Surrogate-model predictions

We ran estimated r2SCAN+rVV10 on ZrB2(10-11) (P6/mmm)/NbAs2(001) (C2/m) and found that its work of separation is 3.12 J/m².
When PtSn(10-11) (P63/mmc)/Pt2Ge(10-10) (P-62m) is calculated with estimated r2SCAN+rVV10, the work of separation is 2.74 J/m².